Machine-learning estimates, not calculations

[estimated HSE06] monoclinic HfO2 [P21/c], Ca on Hf's site next to interstitial Mn (remark: shallow levels aren't counted): trap level Et − Ev (+1/0) = 2.54 eV
[estimated HSE06] monoclinic indium gallium zinc oxide (InGaZnO4) [P2/m], titanium–beryllium complex (Ti_Zn–Be_Ga), modeled as an ordered alloy (remark: shallow levels aren't counted): trap level Et − Ev (+2/+1) = 0.06 eV
[ML-HSE06] Si, scandium–scandium complex (Sc_Si–Sc_Si) (remark: shallow levels aren't counted): trap level Et − Ev (0/−1) = 0.93 eV
[ML-predicted HSE06] hexagonal GeO2, magnesium–arsenic complex (Mg_Ge–As_Ge) (remark: shallow levels aren't counted): trap level Et − Ev (0/−1) = 2.29 eV
[ML-estimated HSE06] aluminum nitride (AlN), nitrogen–carbon complex (N_i–C_N) (remark: shallow levels aren't counted): trap level Et − Ev (+1/0) = 1.75 eV
[surrogate HSE06] alpha-quartz SiO2, vacancy–selenium complex (V_Si–Se_O) (remark: shallow levels aren't counted): trap level Et − Ev (−2/−4) = 6.92 eV
[estimated HSE06] gallium nitride (GaN), fluorine–hafnium complex (F_i–Hf_Ga) (remark: shallow levels aren't counted): trap level Et − Ev (+1/0) = 0.23 eV
[surrogate HSE06] C [Fd-3m], S on C's site next to interstitial Fe (remark: shallow levels aren't counted): trap level Et − Ev (+1/0) = 2.85 eV
[estimated HSE06] monoclinic ZrO2, nickel–hafnium complex (Ni_Zr–Hf_Zr) (remark: shallow levels aren't counted): trap level Et − Ev (−2/−3) = 5.02 eV
[surrogate HSE06] α-Al2O3 [R-3c], I on O's site next to Si on O's site (remark: shallow levels aren't counted): trap level Et − Ev (+5/+3) = 1.84 eV
[ML-estimated HSE06] β-Ga2O3 [C2/m], interstitial Ga next to interstitial O (remark: shallow levels aren't counted): trap level Et − Ev (+3/+1) = 1.72 eV
[surrogate HSE06] monoclinic ordered Hf0.5Zr0.5O2 [Pc], magnesium–magnesium complex (Mg_Zr–Mg_Hf), modeled as an ordered alloy (remark: shallow levels aren't counted): trap level Et − Ev (0/−1) = 1.39 eV
[ML-estimated HSE06] β-Si3N4, carbon–carbon complex (C_N–C_N) (remark: shallow levels aren't counted): trap level Et − Ev (+2/+1) = 0.85 eV
[ML-estimated HSE06] hexagonal BN, tantalum–rhenium complex (Ta_B–Re_B) (remark: shallow levels aren't counted): trap level Et − Ev (+1/0) = 3.14 eV
[ML-HSE06] zinc blende Si0.5Ge0.5, nickel–vacancy complex (Ni_i–V_Si), modeled as an ordered alloy (remark: shallow levels aren't counted): trap level Et − Ev (0/−1) = 0.36 eV
[ML-estimated HSE06] rutile TiO2, sodium–lutetium complex (Na_i–Lu_Ti) (remark: shallow levels aren't counted): trap level Et − Ev (+2/+1) = 0.31 eV